At the ML-r²SCAN+rVV10 level, amorphous Ta64Nb18Hf18 oxide (remark: a learned potential made the glass) shows a mass per unit volume of 7.16 g/cm³.
According to ML-r²SCAN+rVV10, amorphous Sn47Zn24La21Al8 oxide (remark: a learned potential made the glass) has a mass per unit volume of 6.14 g/cm³.
According to ML-r²SCAN+rVV10, non-crystalline Ti0.78Pb0.22O1.78 (remark: a learned potential made the glass) has a mass per unit volume of 5.20 g/cm³.
At the ML-r²SCAN+rVV10 level, non-crystalline P0.43Ta0.3Si0.27O2.365 (remark: a learned potential made the glass) shows a mass per unit volume of 3.97 g/cm³.